These calculated values have been blurred a little, so none is exact

crystal; symmetry; case; functional; remark; result
h-BN; P63/mmc; substitutional O on the N site and O on the N sublattice on neighbouring sites; approximate HSE06; -; energy lowering upon pairing, O_N(-1) + O_N(0) → O_N–O_N(-1) 2.9 eV
α-Al2O3; -; Ca on Al's site next to Mg on Al's site; approximate HSE06; the host may rearrange around Ca_Al–Mg_Al(+1); fixed-charge binding energy for Ca_Al(+1) + Mg_Al(0) → Ca_Al–Mg_Al(+1) 1.03 eV
wurtzite GaN; P63mc; vacancy of Ga next to interstitial F; approximate HSE06; "v_Ga–F_i(-4) may not be converged; v_Ga–F_i can rearrange into a lower defect; F_i can rearrange into a lower defect"; Fermi-level-dependent binding energy at the conduction band's bottom -0.49 eV
diamond; -; Al on C's site; approximate HSE06; -; +1/0 charge-state transition energy above the VBM 0.44 eV
HfSiO4; I41/amd; V_O-V_Si complex; approximate HSE06; "v_O–v_Si(+2) can rearrange into a lower defect; the host may rearrange around v_O–v_Si(+2); v_O–v_Si can rearrange into a lower defect; v_Si(0) can rearrange into a lower defect; v_Si can rearrange into a lower defect"; complex binding energy for total charge +2 3.4 eV
α-quartz SiO2; P3221; Li at an interstitial site adjacent to the Sn_Si substitutional defect; approximate HSE06; -; transition level below conduction band (+1/0) 3.17 eV
Si; Fd-3m; +1 state of vacancy-assisted Se on Si sites (with V_Si), diamond-cubic, unpaired electrons: 1; approximate HSE06; The lowest form's or the saddle's largest moves, in the smaller cell and then in HSE06, add up to over 0.8 Å, so HSE06's value is less sure; rate-limiting migration barrier (in all three dimensions) 2.13 eV
rock-salt TiN; -; Ti-site Zn with an adjacent Ti vacancy; approximate r2SCAN; -; migration enthalpy (in all three dimensions) 3.66 eV
wurtzite AlN; -; Ga_Al-Zn_Al pair; approximate HSE06; -; +1/0 charge-state transition energy above the VBM 0.12 eV
zinc-blende GaAs; -; Be_Ga-Zn_Ga complex; approximate HSE06; -; binding energy of the pair in charge state -2 -0.36 eV
Ga2O3; -; Na_i^+1, β-phase; approximate HSE06; -; migration enthalpy (along [0 1 0]) 0.13 eV
β-Si3N4; -; Hf_Si substitution beside B substituting for Si; approximate HSE06; -; defect-pair binding energy for B_Si(-1) + Hf_Si(0) → B_Si–Hf_Si(-1) 0.6 eV
zinc-blende InP; F-43m; Se on P's site next to interstitial H; approximate HSE06; -; binding energy (positive if they attract) (Fermi level at mid-gap) -0.5 eV
4H-SiC; -; C on Si's site next to Ga on Si's site; approximate HSE06; -; binding energy (positive if they attract) (C_Si(0) + Ga_Si(-1) → C_Si–Ga_Si(-1)) 0.62 eV
bixbyite Sc2O3; -; Si on Sc's site next to Si on Sc's site; approximate HSE06; some electrons of Si_Sc–Si_Sc(-4) may be the host's own; pair binding energy at total charge -4 1.48 eV
bixbyite In2O3; -; first-neighbour pair formed by Mo substituting for In and the C-on-O substitution; approximate HSE06; "C_O–Mo_In(+6) has rearranged away from the named sites; C_O–Mo_In(+6) may not be converged; the host may rearrange around C_O–Mo_In(+6); the host may rearrange around C_O(+4); a level of C_O–Mo_In may be missing"; energy lowering upon pairing, C_O(+4) + Mo_In(+2) → C_O–Mo_In(+6) -2.6 eV
bixbyite Y2O3; -; Hf on the Y sublattice as a nearest neighbour of a single O vacancy; approximate HSE06; -; fixed-charge binding energy for Hf_Y(0) + v_O(-1) → Hf_Y–v_O(-1) 0.14 eV
Si2N2O; Cmc21; F on O's site next to a vacancy of N; approximate HSE06; "F_O–v_N can rearrange into a lower defect; v_N can rearrange into a lower defect"; binding energy (positive if they attract) (F_O(-1) + v_N(-1) → F_O–v_N(-2)) 0.29 eV
monoclinic HfO2; -; C_i^+4; approximate HSE06; -; rate-limiting migration barrier (along [0 0 1]) 1.12 eV
quartz-type GeO2; -; nitrogen at an oxygen site paired with a missing oxygen atom; approximate HSE06; N_O–v_O(0) has rearranged away from the named sites; binding energy for all-neutral constituents 1.06 eV
YF3; Pnma; interstitial sulfur diffusion, orthorhombic, charge +2; approximate r2SCAN; -; energy barrier for diffusion (excluding formation) (along [0 1 0]) 0.86 eV
HfZrO4; Pc; La at a Zr site paired with a Sr atom occupying a Hf site, an ordered alloy; approximate HSE06; -; fixed-charge binding energy (q = 0) 0.02 eV
wurtzite ZnO; -; Ga occupying one Zn site as a nearest neighbour of the O vacancy; approximate HSE06; -; transition level for +3/+1 relative to the VBM 1.03 eV
rutile SnO2; P42/mnm; Ga_Sn-Zn_Sn complex; approximate HSE06; "the host may rearrange around Ga_Sn–Zn_Sn(0); the host may rearrange around Ga_Sn–Zn_Sn(-1)"; 0/-1 ionization level above the VBM 1.01 eV
rock-salt MgO; -; Sc_Mg-V_O pair; approximate HSE06; at or just beyond a band edge in HSE06; 0/-1 level relative to the VBM 6.45 eV
LaAlO3; -; Ge on interstitial sites with charge 0, rhombohedral; approximate r2SCAN; r2SCAN's barrier changed by -0.39 eV from the smaller supercell to the larger, so it may not be converged in the cell's size; migration barrier (in all three dimensions) 1.64 eV
monoclinic ZrO2; -; silicon at a zirconium site beside nitrogen on the oxygen site; approximate HSE06; -; neutral-state association energy 0.58 eV
hexagonal La2O3; P-3m1; complex of Y substituting for La and Y at a La site; approximate HSE06; -; CBM-referenced depth of ε(+1/0) 5.04 eV
ZrSiO4; -; Au in interstitial configuration [-1], zircon-type; approximate r2SCAN; -; migration barrier (along [0 0 1]) 0.15 eV
zinc-blende GaP; -; O on the P site next to a Te atom occupying a P site; approximate HSE06; the host may rearrange around O_P–Te_P(0); binding energy with pair and constituents neutral 1.65 eV
SrTiO3; I4/mcm; Ta migration by the interstitial mechanism, tetragonal, charge +5; approximate r2SCAN; -; diffusion barrier (in all three dimensions) 3.56 eV
zinc-blende BAs; -; Zn in interstitial configuration with charge +2; approximate r2SCAN; -; long-range migration barrier (in all three dimensions) 1.34 eV